Surrogate-model predictions

Calculations on P4/nmm TaMoN(001) covered by Pm-3n V3Si(110) with estimated r2SCAN+rVV10 yield a work of separation of 3.31 J/m².
Calculations on P4/mmm FePd(101) on I4/mmm La2BiO2(103) with estimated r2SCAN+rVV10 yield a work of separation of 1.65 J/m².